{"compound": "As4GeO8", "space_group": "#12", "system": "V_O[0] center, O-rich", "method": "ML-r2SCAN meta-GGA", "unrelaxed formation energy [eV]": 3.90}
{"compound": "zinc sulfide", "space_group": "#216", "system": "V_S[0] center, S-rich", "method": "ML-r2SCAN meta-GGA", "unrelaxed formation energy [eV]": 4.64}
{"compound": "O15Sr5Ta4", "space_group": "#164", "system": "V_O[0] center, O-rich", "method": "ML-r2SCAN meta-GGA", "unrelaxed formation energy [eV]": 6.8}
{"compound": "Al3GaNa4S8", "space_group": "#122", "system": "V_S[0] center, S-rich", "method": "ML-r2SCAN meta-GGA", "unrelaxed formation energy [eV]": 4.09}
{"compound": "Ca3In2P4", "space_group": "Pnnm", "system": "neutral In vacancy, In-rich", "method": "ML-r2SCAN+rVV10", "unrelaxed formation energy [eV]": 4.25}
{"compound": "Ba4CrCu6Ga3S6", "space_group": "#2", "system": "V_Ba[0] center, Ba-rich", "method": "ML-r2SCAN+rVV10", "unrelaxed formation energy [eV]": 4.46}
{"compound": "SrYZr2N4", "space_group": "Imma", "system": "neutral Zr vacancy, Zr-rich", "method": "ML-r2SCAN meta-GGA", "unrelaxed formation energy [eV]": 7.2}
{"compound": "Ce4In2W6O27", "space_group": "P21/m", "system": "neutral In vacancy, In-rich", "method": "ML-r2SCAN meta-GGA", "unrelaxed formation energy [eV]": 3.29}
{"compound": "zirconium ditelluride", "space_group": "#164", "system": "V_Te[0] center, Te-rich", "method": "ML-r2SCAN+rVV10", "unrelaxed formation energy [eV]": 3.32}
{"compound": "CaAuScS3", "space_group": "Cmcm", "system": "neutral S vacancy, S-rich", "method": "ML-r2SCAN+rVV10", "unrelaxed formation energy [eV]": 3.23}
{"compound": "CaHgSn", "space_group": "#186", "system": "V_Hg[0] center, Hg-rich", "method": "ML-r2SCAN meta-GGA", "unrelaxed formation energy [eV]": 0.94}
{"compound": "AlAs4", "space_group": "C2/c", "system": "neutral As vacancy, As-rich", "method": "ML-r2SCAN meta-GGA", "unrelaxed formation energy [eV]": 2.26}
{"compound": "Ge4Ti5", "space_group": "#64", "system": "V_Ti[0] center, Ti-rich", "method": "ML-r2SCAN meta-GGA", "unrelaxed formation energy [eV]": 2.67}
{"compound": "La4Mg15Ti5", "space_group": "#63", "system": "V_Ti[0] center, Ti-rich", "method": "ML-r2SCAN meta-GGA", "unrelaxed formation energy [eV]": 1.38}
{"compound": "BiLuO4", "space_group": "#15", "system": "V_Bi[0] center, Bi-rich", "method": "ML-r2SCAN meta-GGA", "unrelaxed formation energy [eV]": 11.0}
{"compound": "CuN2Tb", "space_group": "#62", "system": "V_Tb[0] center, Tb-rich", "method": "ML-r2SCAN meta-GGA", "unrelaxed formation energy [eV]": 9.3}
{"compound": "YScNi2Ga2", "space_group": "P-3m1", "system": "neutral Sc vacancy, Sc-rich", "method": "ML-r2SCAN meta-GGA", "unrelaxed formation energy [eV]": 3.46}
{"compound": "Hf5Ge4Pd", "space_group": "Cmmm", "system": "neutral Ge vacancy, Ge-rich", "method": "ML-r2SCAN meta-GGA", "unrelaxed formation energy [eV]": 2.68}
{"compound": "BaO9Zr4", "space_group": "#59", "system": "V_Zr[0] center, Zr-rich", "method": "ML-r2SCAN meta-GGA", "unrelaxed formation energy [eV]": 18.5}
{"compound": "Se5Y4", "space_group": "#87", "system": "V_Y[0] center, Y-rich", "method": "ML-r2SCAN meta-GGA", "unrelaxed formation energy [eV]": 2.02}
{"compound": "Ir2NZr4", "space_group": "#227", "system": "V_Zr[0] center, Zr-rich", "method": "ML-r2SCAN meta-GGA", "unrelaxed formation energy [eV]": 4.13}
{"compound": "Ge3La4O2Pr2Se", "space_group": "#156", "system": "V_O[0] center, O-rich", "method": "ML-r2SCAN meta-GGA", "unrelaxed formation energy [eV]": 6.9}
{"compound": "GaMn4", "space_group": "#166", "system": "V_Ga[0] center, Ga-rich", "method": "ML-r2SCAN meta-GGA", "unrelaxed formation energy [eV]": 2.24}
{"compound": "La2H2TeS", "space_group": "P-3m1", "system": "neutral H vacancy, H-rich", "method": "ML-r2SCAN meta-GGA", "unrelaxed formation energy [eV]": 1.56}